ML estimates for known or invented materials (not simulated directly).

ML-hybrid DFT (HSE06) run on C24H12Ga2N4O4 (P-1) finished: predicted band-gap energy = 2.48 eV
ML-DFT (r2SCAN) run on triclinic KTlRe2O8 (P1) finished: effective hole mass = 5.0 m_e